Surrogate-model predictions

| Compound | System | Method | Remark | Ε(+8/+6) above the valence band maximum [eV] |
|---|---|---|---|---|
| polar orthorhombic HfO2 | Be interstitial with Te substituting for O as its nearest neighbour | ML-estimated HSE06 | shallow levels aren't counted | 0.5 |